Estimates for ideal, clean interfaces

delafossite PtCoO2(0001)/trigonal GaPO4(0001) by surrogate r2SCAN+rVV10 (remark: this method failed a lab check: work of separation) → work of separation 2.99 J/m²
P6/mmm HfB2(10-11) on P63/mmc Ti(10-10) by surrogate r2SCAN+rVV10 → work of separation 4.52 J/m²